ML-r2SCAN meta-GGA gives RuGaBiO6 [P42nm] a density of 7.69 g/cm³.
ML-r2SCAN meta-GGA predicts that Ti3InC2 [P63/mmc] has a density of 5.88 g/cm³.
ML-r2SCAN meta-GGA predicts that ordered Ba0.75Sr0.1875Ca0.0625 [P4/mmm] has a density of 3.29 g/cm³.
ML-r2SCAN meta-GGA gives Hf2NbCS2 [Pmm2] a density of 9.4 g/cm³.
ML-r2SCAN meta-GGA predicts that Ga2InAl12N15 [R3m] has a density of 4.06 g/cm³.
ML-r2SCAN meta-GGA predicts that CdAg2SiS4 [Pc] has a density of 4.48 g/cm³.
ML-r2SCAN+rVV10 gives BaVPbSe4 [Pmma] a density of 6.05 g/cm³.
ML-r2SCAN meta-GGA gives Ga3U3Ge2At12 [Ia-3d] a density of 7.10 g/cm³.